Calculated results with some random noise added

monoclinic HfO2 in P21/c, Y in place of one Hf atom beside a F atom occupying an O site
functional: approximate HSE06
pair binding energy (F_O(0) + Y_Hf(-1) → F_O–Y_Hf(-1)): 0.42 eV